{"compound": "C2/c Cu6Sn5(001) on R-3m Sb2Te3(0001)", "method": "ML-r2SCAN+rVV10", "remark": "this method failed a lab check", "work per unit area to separate the interface into two free surfaces [J/m²]": 0.6}